Estimates, from a fitted model

# ML-estimated heat of formation [eV atom⁻¹]
NdB | -0.42
Ca₂GeH₂O₅ | -2.4
SrSb₂MoCO₉ | -2.0
Rb₄Cu₃AuF₁₃ | -2.2
RbSn₂Cl₅ | -1.4
Ba3XeF8 | -3.3
BiSBr₀.₇₁Cl₀.₂₉ | -0.62
Re₃WN₁₀ | 0.08